Estimates for ideal, clean interfaces

* tetragonal ZrSiSe (001) deposited on cubic BaF₂ (111): ML-estimated r2SCAN+rVV10 (remark: this method failed a lab check: work of separation) interfacial work of separation 0.42 J/m2
* film of Ba (110) on LaAlO₃ (101̄0): ML-estimated r2SCAN+rVV10 (remark: this method failed a lab check: a work of adhesion's change between two substrates) interfacial work of separation 0.93 J/m2
* P63/mmc Ru(10-10) on Fm-3m Ag(100): ML-estimated r2SCAN+rVV10 interfacial work of separation 2.97 J/m2
* cubic LiZn (110) deposited on orthorhombic Pd₃B (010): ML-estimated r2SCAN+rVV10 interfacial work of separation 3.01 J/m2
* film of Re (0001) on TaN-ended tungsten carbide-structured TaN (101̄1): ML-estimated r2SCAN+rVV10 (remark: this method has passed no lab check, and failed one on pairs that react) interfacial work of separation 4.07 J/m2
* Pm-3m FeCo(110) on Cc Ga2Se3(010): ML-estimated r2SCAN+rVV10 (remark: this method failed a lab check: work of separation) interfacial work of separation 1.59 J/m2
* P42/nmc HfO2(101) on P-62m CaAgAs(10-10): ML-estimated r2SCAN+rVV10 interfacial work of separation 1.27 J/m2
* tetragonal TaAs (001) deposited on cubic Si (100): ML-estimated r2SCAN+rVV10 (remark: this method failed a lab check: work of separation) interfacial work of separation 3.57 J/m2
* cubic Ti₃AlC (100) deposited on tetragonal NaMgAs (101): ML-estimated r2SCAN+rVV10 (remark: this method failed a lab check: work of separation) interfacial work of separation 1.53 J/m2
* hexagonal ScTe (101̄1) deposited on cubic Fe (100): ML-estimated r2SCAN+rVV10 interfacial work of separation 3.22 J/m2
* cubic ZrC (100) deposited on tetragonal Ti₅Si₄ (001): ML-estimated r2SCAN+rVV10 interfacial work of separation 3.14 J/m2
* tetragonal Ni₃P (110) deposited on tetragonal TiAlN₂ (001) [rock salt (100)]: ML-estimated r2SCAN+rVV10 interfacial work of separation 3.06 J/m2
* orthorhombic Ni₂Si (001) deposited on W (110) [Im3̄m]: ML-estimated r2SCAN+rVV10 interfacial work of separation 5.06 J/m2
* cubic TaN (100) deposited on cubic SiC₂N₄ (100): ML-estimated r2SCAN+rVV10 (remark: this method failed a lab check: work of separation) interfacial work of separation 1.58 J/m2
* hexagonal MoS₂ (0001) deposited on rhombohedral CaPtF₆ (112̄0): ML-estimated r2SCAN+rVV10 interfacial work of separation 0.33 J/m2
* film of Cr (110) on B-ended MgB₂ (0001): ML-estimated r2SCAN+rVV10 (remark: this method has passed no lab check, and failed one on pairs that react) interfacial work of separation 5.99 J/m2
* tetragonal In (101) deposited on tetragonal IrO₂ (100): ML-estimated r2SCAN+rVV10 interfacial work of separation 2.24 J/m2
* Fm-3m Ac(111) on Pm-3n V3Ge(111): ML-estimated r2SCAN+rVV10 interfacial work of separation 2.76 J/m2
* cubic Fe₄N (111) deposited on orthorhombic Sr₂Ge (100): ML-estimated r2SCAN+rVV10 (remark: this method failed a lab check: work of separation) interfacial work of separation 1.25 J/m2
* cubic Pd (100) deposited on cubic LaS (100): ML-estimated r2SCAN+rVV10 interfacial work of separation 3.05 J/m2
* Pnma TiSi(001) on P63mc ZnO(0001)A: ML-estimated r2SCAN+rVV10 (remark: this method failed a lab check: work of separation) interfacial work of separation 2.41 J/m2
* rhombohedral Pt₂Te₃ (0001) deposited on W (111) [Pm3̄n]: ML-estimated r2SCAN+rVV10 interfacial work of separation 2.81 J/m2
* Pm-3m LiTl(111) on Pa-3 PdAs2(111): ML-estimated r2SCAN+rVV10 interfacial work of separation 1.91 J/m2
* TaN (101̄0) [P6̄2m] deposited on cubic BaMoO₃ (111): ML-estimated r2SCAN+rVV10 interfacial work of separation 4.53 J/m2